This document contains no calculations or measurements, only machine-learned estimates of what each named method would give. Some random noise has been added.

When Co_i-Ni_i in alpha-alumina is treated with surrogate hybrid DFT (HSE06), the binding energy (positive if they attract) (between neutral defects) is 0.8 eV.
As for the (Br_C–Agᵢ) defect complex in zincblende SiC, the pairing energy (neutral defects, energy cost of separating the pair) with surrogate hybrid DFT (HSE06) comes out at 0.51 eV.
The entry for a defect pair of substitutional Co on the Hf site and substitutional Ag on the Hf site in ordered Hf₀.₅Zr₀.₅O₂ (Pc, long-range-ordered alloy) records the surrogate hybrid DFT (HSE06) Eb for neutral pair from neutral constituents (energy cost of separating the pair) as about 0.3 eV.
Note on H on O's site next to P on O's site in ceria (CeO2) (Fm-3m): association energy (neutral pair from neutral constituents, positive = bound) with surrogate hybrid DFT (HSE06) is 0.3 eV.
If you need the E_bind for neutral pair from neutral constituents (energy released on pairing) for the complex formed by an As-for-Si substitution and the Si vacancy (AsSi–VSi) in HfSiO4 (I4_1/amd), surrogate hybrid DFT (HSE06) gives about 3.4 eV.
This section concerns an extra nickel atom on the monolayer and the S_Mo substitutional defect side by side in ML MoTe2, whose pair binding strength (energy by which the neutral pair lies below its separate neutral constituents) in surrogate hybrid DFT (HSE06) is 2.3 eV.
The surrogate hybrid DFT (HSE06) number for the pair binding energy (positive means attraction) for neutral pair from neutral constituents of the fluorine–phosphorus complex (F_S–P_S) in zinc-blende ZnS (F-43m) is 2.9 eV.
What does surrogate hybrid DFT (HSE06) give for the pairing energy (isolated neutral defects minus neutral pair, positive if bound) of a vacancy left by a missing W atom adjacent to an added sulfur atom on top of the layer in ML WSe2? 1.52 eV.
In the surrogate hybrid DFT (HSE06) description of a complex of a single bromine atom replacing Se and the hydrogen adatom at nearest-neighbour separation in ML WSe2, the pair binding strength (energy by which the neutral pair lies below its separate neutral constituents) is 1.36 eV.
Next is a Bi dopant on a B site complexed with a P dopant on a N site (Bi_{B}–P_{N}) in c-boron nitride, where surrogate hybrid DFT (HSE06) puts the binding energy E_b for neutral pair from neutral constituents (energy cost of separating the pair) at about -0.2 eV.
For a complex of a silicon vacancy and a substitutional bismuth impurity at the zirconium site (V_Si–Bi_Zr) in ZrSiO₄ (I4₁/amd), the surrogate hybrid DFT (HSE06) binding energy (positive if they attract) (between neutral defects) is about 4.21 eV.
In this work, the E<sub>b</sub> (energy released on pairing) for neutral defects for silver in an interstitial position next to an antimony-on-oxygen substitution (Ag<sub>i</sub>–Sb<sub>O</sub>) in Cu<sub>2</sub>O (Pn-3m, no. 224) at the surrogate hybrid DFT (HSE06) level is 2.16 eV.
What does surrogate hybrid DFT (HSE06) give for the association energy for neutral pair from neutral constituents (positive means attraction) of the Bi–Na complex (Bi_C–Na_Si) in 3C-carborundum? 4.01 eV.
Note on Hᵢ-Bi_O in MgO (magnesia): binding energy (positive if they attract) (between neutral defects) with surrogate hybrid DFT (HSE06) is about 5.2 eV.
Question: For a pair made of substitutional Pt on the Sn site and substitutional Bi on the O site in tetragonal SnO, what is the pairing energy for neutral defects (energy cost of separating the pair) in surrogate hybrid DFT (HSE06)? Answer: about 2.15 eV.
